These notes report only estimates from a machine-learned model of what the named methods would give, not calculations or measurements. Some random noise has been added.

Result for Mg on a host lattice site at the Mo/Si(110) interface (remark: an idealized interface), ML-estimated r2SCAN level, segregation energy (final minus initial energy as the dopant leaves the semiconductor interior for the best interface site): -3.0 eV.
For an interstitial Fe atom at the amorphous HfO2/Si(001) interface (remark: an idealized interface; a learned potential made the glass), ML-estimated r2SCAN gives the interface segregation energy (referenced to the dopant inside the semiconductor, negative if the best interface site attracts it) as -0.06 eV.
Next is the P-on-Ge substitution at the Ge(110) face beneath a layer of Y3Si5 (remark: an idealized interface), where ML-estimated r2SCAN puts the segregation energy (minimum dopant energy over interface sites minus its energy within the semiconductor) at about -1.65 eV.
The predicted segregation energy (negative when the best interface site is more stable than a site inside the semiconductor) for the Mo (bcc)/Si(001) interface with S at an interstitial site (remark: an idealized interface), using ML-estimated r2SCAN, is about -1.9 eV.
We consider a substitutional As atom at an interface site in the PdSn/Si(111) stack (remark: an idealized interface), for which the ML-estimated r2SCAN interfacial dopant segregation energy is about -1.0 eV.
Modelling the B-on-Ge substitution at the interface between YGe and Ge(001) (remark: an idealized interface) with ML-estimated r2SCAN, one finds that the dopant segregation energy (positive if the dopant prefers the semiconductor interior to every interface site) is -0.89 eV.
For P on a host lattice site at an interface site in the YSe/Si(001) stack (remark: an idealized interface), ML-estimated r2SCAN gives the minimum segregation energy (interface minus semiconductor interior, at the most favourable site) as -1.01 eV.
Within ML-estimated r2SCAN, the dopant segregation energy for amorphous Sc0.9Hf0.1O1.55 on Si(001) with the H interstitial at the interface (remark: an idealized interface; a learned potential made the glass) comes to -1.1 eV.
The predicted segregation energy (dopant energy at the best interface site minus that inside the semiconductor) for C at a site normally held by Si where PdCu3 meets Si(110) (remark: an idealized interface), using ML-estimated r2SCAN, is -0.72 eV.
ML-estimated r2SCAN segregation energy (best interface site versus semiconductor bulk, negative values favour pile-up) for an interstitial Zr atom at the interface that Ge(111) forms with NiSi2 (remark: an idealized interface): -3.0 eV.
The table lists the ML-estimated r2SCAN dopant segregation energy (positive if the dopant prefers the semiconductor interior to every interface site) for a single Mo interstitial at the interface of Ca5Ge3 on Si(001) (remark: an idealized interface) as about -1.42 eV.
In the ML-estimated r2SCAN description of one Zr atom in an interstitial position at the junction of TiNi2Ga and Si(001) (remark: an idealized interface), the dopant segregation energy is -1.7 eV.
Question: For Be on the Ge sublattice placed at the MoSi2-on-Ge(111) interface (remark: an idealized interface), what is the solute segregation energy (energy with the dopant at its preferred interface site less that with it in the semiconductor) in ML-estimated r2SCAN? Answer: -0.6 eV.
